Rough figures, taken from calculations and perturbed at random.

Note on BiOCl on WSTe (remark: unreliable, as it has next to no gap): CBM of BiOCl relative to WSTe with approximate r2SCAN+rVV10 with HSE06 band edges is -1.1 eV.
Turning to MgSe/InP on AlP0.5Sb0.5(110) (remark: this method failed a lab check: barrier for electrons), the approximate HSE06+SOC CBM of InP relative to MgSe amounts to about -0.7 eV.
Method: approximate HSE06 hybrid DFT; property: binding energy for Fermi level in the middle of the gap (isolated defects minus complex); structure: C on O's site next to interstitial H in HfZrO4 (Pc, an ordered alloy) (remark: the host may rearrange around C_O(+4)); value: about 0.73 eV.
Entry for S in place of Ge or Si at the interface of Ge on Si(110) (1.59×10¹⁴ per cm²): approximate r2SCAN meta-GGA energy with respect to the main interfacial site when replacing Si in the first atomic layer of silicon = about 0.08 eV.
With approximate r2SCAN (VASP, relaxed), the ΔSBH for electrons for B_Si at the a-Ti0.50Si0.50/Si contact (plane 4, site 1, 4 Si neighbours, sample 9) is 0.63 eV.
The approximate HSE06 hybrid DFT number for the dopant energy at the interface relative to that in bulk Si0.5Ge0.5 of the Si0.5Ge0.5/Si(001) heterojunction with Tl on an interfacial Ge or Si site (at a coverage of 1.69 × 10¹⁴ atoms cm⁻²) (remark: the alloy is an ordered stand-in) is 0.1 eV.
Going by approximate r2SCAN meta-GGA, the relative energy of the most stable configuration found at 3.08 Å separation (q = 0, closest pair set to zero) for Ca replacing Al paired with O replacing N (Ca_Al–O_N) in wurtzite AlN (P63mc) should be 1.1 eV.
Entry for Nb migration by the vacancy mechanism in Al (Fm-3m, fcc, on Al's site, paired with a vacancy of Al): approximate r2SCAN meta-GGA ΔE_m for 3D migration = about 2.4 eV.
We consider the junction between InAsSb (Sb content 12.5%) and In0.1875Al0.375Ga0.4375Sb, pseudomorphic on AlSb(001), for which the approximate HSE06+SOC CBM of In0.1875Al0.375Ga0.4375Sb relative to InAs0.875Sb0.125 is 1.22 eV.
With the approximate HSE06 hybrid DFT functional, the binding energy for N_O^-1 + N_O^0 → (N_O-N_O)^-1 (isolated defects minus complex) for N replacing O paired with N replacing O (N_O–N_O) in rock-salt MgO works out to about 0.22 eV.
The value we adopt for the approximate r2SCAN+rVV10 with HSE06 band edges n-type barrier height of P63/mmc Zr3Al3C5(0001) on P63/mmc BN(0001) (remark: this method failed a lab check: a barrier's change between two metals on one substrate) is 2.68 eV.
The CBM of MoTeS relative to WTeSe that approximate r2SCAN+rVV10 with HSE06 band edges assigns to a bilayer with MoTeS on top of WTeSe is about -0.7 eV.
